C14H8Ag4Au6 (P-1)
functional: ML-r2SCAN+rVV10 shifted to the HSE06 gap
absorption coefficient at 589 nm from direct transitions: 2 per μm

glassy Hf-Si-O-N (cation ratio Hf:Si = 68:32, N/(N+O) = 0.45)
functional: ML-r2SCAN+rVV10
remark: a learned potential made the glass
mean number of nearest neighbours around a cation: 5.3

Ge2HfNi9 (P4/mmm)
functional: ML-r²SCAN
formation enthalpy with spin-orbit coupling: -0.3 eV per atom

Im-3m Li (110) deposited on P63/mmc ZrNi3 (10-10), coincidence cell 2
functional: ML-r2SCAN+rVV10
contact potential difference Φ(Li) − Φ(ZrNi3): -1.4 eV

Cr2I4O (C2/m)
functional: ML-r2SCAN+U+rVV10
predicted Eg^dir: 0.8 eV

F2Ga2GeO4 (Pnma)
functional: ML-r²SCAN
electron DOS effective mass: 0.3 m0

Ir3RuTi4 (R-3m)
functional: ML-r²SCAN
atomization energy per atom: 6.7 eV per atom

Ac4Au7Cd2Mn (P1)
functional: ML-r²SCAN
plasmonic quality factor −ε1/ε2 at 633 nm: 0.5

Al5Ni2Zr4 (P2/m)
functional: ML-r²SCAN
elastic constant C12: 74 GPa

GaLa2Pt2 (Immm)
functional: ML-r²SCAN
imaginary part of the dielectric constant due to interband transitions at 5 eV: 9

Ag2AlGaTe4 (I-42m)
functional: ML-r2SCAN+rVV10
vib. free energy (200 K): -13 meV atom⁻¹

Hg2MnO4 (C2/c)
functional: ML-r2SCAN+rVV10
maximum longitudinal phonon frequency at the Gamma point: 728 cm⁻¹